{"compound": "GaPSe4", "space_group": "C2/c", "method": "ML-r2SCAN+rVV10", "conduction-band effective mass [mₑ]": 0.87}
{"compound": "Al4BaO7", "space_group": "Pmn2_1", "method": "ML-DFT-r2SCAN", "conduction-band effective mass [mₑ]": 0.44}
{"compound": "Ge2KNaO3", "space_group": "R32", "method": "ML-DFT-r2SCAN", "conduction-band effective mass [mₑ]": 0.64}
{"compound": "I8O2PRe", "space_group": "P2_1/c", "method": "ML-r2SCAN+rVV10", "conduction-band effective mass [mₑ]": 4.1}
{"compound": "Cu2S3Si", "space_group": "Cmc2_1", "method": "ML-HSE06 with spin-orbit coupling where it matters, over all directions", "conduction-band effective mass [mₑ]": 0.55}
{"compound": "BF15In4PTa", "space_group": "P-43m", "method": "ML-r2SCAN+rVV10", "conduction-band effective mass [mₑ]": 2.16}
{"compound": "KB5O8", "space_group": "Pnma", "method": "ML-DFT-r2SCAN", "conduction-band effective mass [mₑ]": 0.62}
{"compound": "Ba4CaMn2O9", "space_group": "P321", "method": "ML-r2SCAN+U", "conduction-band effective mass [mₑ]": 13.1}
{"compound": "Cd2Cl7Cs3", "space_group": "I4/mmm", "method": "ML-r2SCAN+rVV10", "conduction-band effective mass [mₑ]": 0.47}
{"compound": "Li8S6Si", "space_group": "Pmn2_1", "method": "ML-DFT-r2SCAN", "conduction-band effective mass [mₑ]": 0.74}
{"compound": "LiSiAsTe", "space_group": "Pca21", "method": "ML-r2SCAN+rVV10", "conduction-band effective mass [mₑ]": 0.59}
{"compound": "F12H6O8SSb2Te", "space_group": "P-1", "method": "ML-r2SCAN+rVV10", "conduction-band effective mass [mₑ]": 1.49}
{"compound": "MgN4P2", "space_group": "I-42d", "method": "ML-DFT-r2SCAN", "conduction-band effective mass [mₑ]": 0.68}
{"compound": "Mn(SO4)(SeO3)", "space_group": "P-3", "method": "ML-r2SCAN+rVV10", "conduction-band effective mass [mₑ]": 5.0}
{"compound": "Ca2Se4Ti", "space_group": "I4_122", "method": "ML-DFT-r2SCAN", "conduction-band effective mass [mₑ]": 1.24}
{"compound": "CaMg3V4F28", "space_group": "Pm", "method": "ML-DFT-r2SCAN", "conduction-band effective mass [mₑ]": 30}
{"compound": "Li4HgAs2", "space_group": "R-3m", "method": "ML-DFT-r2SCAN", "conduction-band effective mass [mₑ]": 0.42}
{"compound": "H6NiRuSr", "space_group": "P1", "method": "ML-DFT-r2SCAN", "conduction-band effective mass [mₑ]": 1.16}
{"compound": "aluminum dichloride (AlCl2)", "space_group": "Pnna", "method": "ML-DFT-r2SCAN", "conduction-band effective mass [mₑ]": 1.13}
{"compound": "CdO6Zn5", "space_group": "C2/m", "method": "ML-DFT-r2SCAN", "conduction-band effective mass [mₑ]": 0.196}
{"compound": "ZnTeO4·H2O", "space_group": "C2/c", "method": "ML-DFT-r2SCAN", "conduction-band effective mass [mₑ]": 0.42}
{"compound": "C16H12N8MnPtS4", "space_group": "C2/m", "method": "ML-r2SCAN+rVV10", "conduction-band effective mass [mₑ]": 4.6}
{"compound": "C12H36Cl2P4Tc", "space_group": "I-42m", "method": "ML-r2SCAN+rVV10", "conduction-band effective mass [mₑ]": 18.0}
{"compound": "C7H15N3O5", "space_group": "P2_1", "method": "ML-DFT-r2SCAN", "conduction-band effective mass [mₑ]": 9.1}
{"compound": "Cs2F10Mn3Pd", "space_group": "C2/c", "method": "ML-r2SCAN+U", "conduction-band effective mass [mₑ]": 5.9}
{"compound": "AlNbO6Zr", "space_group": "P321", "method": "ML-DFT-r2SCAN", "conduction-band effective mass [mₑ]": 2.65}
{"compound": "Ag8Se6Si", "space_group": "Pna2_1", "method": "ML-DFT-r2SCAN", "conduction-band effective mass [mₑ]": 0.159}
{"compound": "CaF8Li2Si", "space_group": "P2/m", "method": "ML-DFT-r2SCAN", "conduction-band effective mass [mₑ]": 0.68}
{"compound": "CuMgMoO8W", "space_group": "P-1", "method": "ML-DFT-r2SCAN", "conduction-band effective mass [mₑ]": 9.2}
{"compound": "OsP4Ru", "space_group": "P2/m", "method": "ML-DFT-r2SCAN", "conduction-band effective mass [mₑ]": 0.80}
{"compound": "Cs2Se2", "space_group": "P-62m", "method": "ML-r2SCAN+rVV10", "conduction-band effective mass [mₑ]": 0.49}
{"compound": "AgCrHfS4", "space_group": "P2/m", "method": "ML-DFT-r2SCAN", "conduction-band effective mass [mₑ]": 0.74}